## CoRuSi₂ (I-42m, No. 121)
ML-DFT-r2SCAN results
shear modulus: 100 GPa